A fitted model's guesses for possibly hypothetical materials (not first-principles results).

According to ML-r2SCAN shifted to the HSE06 gap, CoCrIO6 [C2] has an optical absorption coefficient for vertical transitions at a wavelength of 589 nm of 1.1 per μm.